Estimated by a model fitted to DFT

According to surrogate HSE06, a complex of Sb replacing a Ga atom and a N atom at an interstitial site in wurtzite GaN [P63mc] (remark: shallow levels aren't counted) has a distance of the +3/+2 level below the conduction band of 2.69 eV.

At the ML-estimated HSE06 level, a nearest-neighbor pair of a Hf_Ga substitution and substitutional Ga on the P sublattice in zinc-blende GaP (remark: shallow levels aren't counted) shows a distance of the +1/0 level below the conduction band of 1.74 eV.

At the ML-estimated HSE06 level, an extra, interstitial C atom beside Ca on the Hf site in monoclinic HfO2 [P21/c] (remark: shallow levels aren't counted) shows a transition level below conduction band (-2/-3) of 1.5 eV.

At the ML-estimated HSE06 level, the 1NN complex of the N_O substitutional defect with Al on the Si sublattice in α-quartz SiO2 (remark: shallow levels aren't counted) shows a 0/-1 transition level relative to the CBM (downward) of 4.75 eV.